Compound  Symmetry  Case  Functional  Ionization energy [eV]
(001) SrLaMgSbO₆ surface  #4  from the bulk band edges  ML-HSE06 hybrid DFT  5.87
CsNpO₂(ZrO₃)  #31  (100) surface plane, from the bulk band edges  ML-r2SCAN meta-GGA  3.28
Ca2YCl7  P21/m  (012) surface, from the bulk band edges  ML-r²SCAN+rVV10  7.95
BaAs2O4  C2  (100) surface, from the bulk band edges  ML-HSE06 hybrid DFT  6.37
(23̄0) Rb₂Li₂GeO₄ surface  #2  from the bulk band edges  ML-r2SCAN meta-GGA  4.20
BaS3  P-421m  (100) surface, from the bulk band edges  ML-HSE06 hybrid DFT  6.00
(110) RbNa₂GeF₈ surface  #10  from the bulk band edges  ML-HSE06 hybrid DFT  9.57
(100) Sr₂Hf₃O₈ surface  #12  from the bulk band edges  ML-r²SCAN+rVV10  3.71
(011̄2) LaAl(CN₂)₃ surface  #161  from the bulk band edges  ML-r2SCAN meta-GGA  6.40
(110) pyrite-type ZnS₂ surface  -  from the bulk band edges  ML-r2SCAN meta-GGA  5.44
(010) SnPO₃F surface  #14  from the bulk band edges  ML-HSE06 hybrid DFT  6.99
(010) Fr₂PtSb₂ surface  #63  from the bulk band edges  ML-HSE06 hybrid DFT  2.63